Surrogate-model predictions

θ-Al2O3 [C2/m, no. 12], Cu diffusing interstitially, q = +2 by estimated r²SCAN → migration barrier 0.26 eV
AlN, Fe_Al–Fe_Al by ML-estimated HSE → binding energy (positive if they attract) (Fe_Al(0) + Fe_Al(+1) → Fe_Al–Fe_Al(+1)) 0.12 eV
3C-SiC, B_Si–Fe_C by ML-HSE → binding energy (positive if they attract) (Fermi level at the valence band's top) 2.23 eV
β-Si3N4 [P63/m, no. 176], C diffusing interstitially, q = +2 by estimated HSE → migration barrier 1.07 eV
sinoite (Si2N2O), B_Si–Zr_Si by ML-estimated HSE → binding energy (positive if they attract) (Fermi level at mid-gap) 0.37 eV
HfZrO4 [Pc], P on O's site next to a vacancy of Hf, an ordered alloy by ML-estimated HSE → binding energy (positive if they attract) (P_O(+1) + v_Hf(-4) → P_O–v_Hf(-3)) 2.5 eV
fluorite-type CaF2 [Fm-3m, no. 225], Ga diffusing interstitially, q = +1 by ML-predicted r²SCAN → migration barrier 1.1 eV
Ge, Sn_Ge–C_i by ML-predicted HSE (remark: shallow levels aren't counted) → transition level above valence band (0/-1) 0.72 eV
beta-Ga2O3 [C2/m], Sr on Ga's site next to interstitial Na by estimated HSE (remark: shallow levels aren't counted) → transition level above valence band (+1/0) 0.6 eV
tetragonal SrTiO3 [I4/mcm], S on O's site next to a vacancy of O by ML-estimated HSE → binding energy (positive if they attract) (S_O(+4) + v_O(+2) → S_O–v_O(+6)) 0.1 eV
cubic Y2O3 [Ia-3, no. 206], Ga_Y–Li_Y by surrogate HSE → binding energy (positive if they attract) (Ga_Y(0) + Li_Y(-2) → Ga_Y–Li_Y(-2)) 0.32 eV
ZnGaInO4 [P2/m, no. 10], O_In–P_Ga, chemically ordered alloy by ML-HSE → binding energy (positive if they attract) (Fermi level at mid-gap) 0.07 eV
zircon-type ZrSiO4, F_O–Re_Si by ML-estimated HSE → binding energy (positive if they attract) (Fermi level at mid-gap) -0.13 eV
monoclinic ZrO2 [P21/c, no. 14], In_Zr–N_O by surrogate HSE → binding energy (positive if they attract) (In_Zr(-1) + N_O(+2) → In_Zr–N_O(+1)) 0.83 eV
Si, In_Si–Cl_i by estimated HSE → binding energy (positive if they attract) (Fermi level at the valence band's top) 0.59 eV
bixbyite In2O3, Y at the In position neighboring interstitial vanadium by ML-estimated HSE → binding energy (positive if they attract) (Y_In(0) + vanadium_i(+3) → Y_In–vanadium_i(+3)) 0.11 eV
wurtzite GaN [P63mc], In on Ga's site next to Na on Ga's site by ML-HSE (remark: shallow levels aren't counted) → transition level above valence band (+1/0) 0.11 eV
zinc-blende GaAs [F-43m], As on Ga's site next to Be on Ga's site by ML-estimated HSE (remark: shallow levels aren't counted) → transition level above valence band (+1/0) 0.71 eV
InP, Na_In–V_P by ML-HSE → binding energy (positive if they attract) (Na_In(-2) + v_P(+3) → Na_In–v_P(+1)) 2.25 eV
zinc-blende GaP [F-43m], In on Ga's site next to interstitial H by ML-HSE → binding energy (positive if they attract) (Fermi level at mid-gap) 0.09 eV
alpha-SnO [P4/nmm], Fe on Sn's site next to Sn on O's site by estimated HSE (remark: shallow levels aren't counted) → transition level below conduction band (+2/0) 0.17 eV
hafnon (HfSiO4), S_O–Sc_Si by ML-HSE → binding energy (positive if they attract) (S_O(+4) + Sc_Si(+1) → S_O–Sc_Si(+5)) 3.32 eV
ferroelectric orthorhombic HfO2, Be_Hf–La_Hf by ML-HSE (remark: shallow levels aren't counted) → transition level below conduction band (-1/-3) 4.11 eV
α-quartz SiO2 [P3221], Sc on Si's site next to interstitial Cr by estimated HSE (remark: shallow levels aren't counted) → transition level above valence band (0/-1) 5.79 eV